| Compound | Space group | Theory | Result |
|---|---|---|---|
| Sr$_3$Pd$_3$Cu | C2/m | ML-DFT (r2SCAN) | plasma frequency 2.8 eV |
| BaNi$_3$Pb$_6$ | Cmcm | ML-DFT (r2SCAN) | plasma frequency 3.1 eV |
| BaCa2Mg5In10 | P-3 | ML-DFT (r2SCAN) | plasma frequency 4.1 eV |
| ErTh2Ag8Au16 | Pmm2 | ML-DFT (r2SCAN) | plasma frequency 4.2 eV |
| CoNi$_3$IrPt$_4$ | P31m | ML-DFT (r2SCAN) | plasma frequency 5.6 eV |
| TaRh$_{16}$Si$_{15}$ | Fm-3m | ML-r2SCAN, from the Fermi surface | average Drude plasma frequency 3.3 eV |
| Sc$_3$RhZn$_2$ | Cmmm | ML-DFT (r2SCAN) | plasma frequency 4.0 eV |
| Zr$_4$TlCrCu$_3$ | Pmmn | ML-DFT (r2SCAN) | plasma frequency 2.5 eV |